Predictions of a model fitted to DFT for known or invented materials

When Hf₃S₃C₅ (#164) is calculated with ML-r2SCAN, the K0 is 67 GPa.

When La₄RuPt (201̄) (#15) is calculated with ML-r2SCAN, the surface energy is 0.7 J/m2.

When NaLi7Cl16 (P21/c) is calculated with ML-r2SCAN, the K0 is 17 GPa.

When V on Mg's site in Mg3SeS2 (Immm) is calculated with ML-HSE06 (remark: further charges may be stable), the (0/+1) CTL above the VBM is 1.0 eV.

When NaBiSiO₄ (#82) is calculated with ML-r2SCAN (remark: without LO-TO splitting), the highest Γ-point phonon frequency is 930 1/cm.

When Na₂H₄TeO₆ (#12) is calculated with ML-r2SCAN+rVV10, the hole effective mass mp* is 12 m₀.

We ran ML-r2SCAN on Nb₂FeNi₅MoRh₆ (#28) and found that its Drude plasma energy ħΩ_p is 2.8 eV.

We ran ML-HSE06 on BaLa₄O₇ (0001) (#176) (from the bulk band edges) and found that its VBM depth below vacuum is 4.7 eV.

We ran ML-r2SCAN+rVV10 on CuNbF8 (P21) and found that its average electron effective mass is 9 m₀.

When SrTl₄Te₃S₁₀ (#166) is calculated with ML-r2SCAN+rVV10 (remark: without LO-TO splitting), the highest Γ-point phonon frequency is 355 1/cm.

We ran ML-r2SCAN on Sn₂Pb₂I₃Br₉ (#1) and found that its high-frequency dielectric constant ε∞ (r2SCAN) is 4.3.

We ran ML-r2SCAN+rVV10 on glassy Zn–Ge–Ga–Hf–O (31 at.% Zn, 6.6 at.% Ge, 3.5 at.% Ga, 3.1 at.% Hf and 55.8 at.% O) (remark: a learned potential made the glass) and found that its mass per unit volume is 5.7 g/cm³.